Surrogate-model predictions

Al on Hf's site next to Ni on Hf's site in monoclinic HfO2 (space group P21/c) was studied in ML-HSE06, where its binding energy of the complex for EF at the CBM (positive = bound) equals -0.17 eV. Mn on Si's site next to a vacancy of Si in 4H-SiC (space group P63mc) was studied in ML-HSE06 (remark: shallow levels aren't counted), where its (3−/2−) charge transition level below the CBM equals 0.47 eV.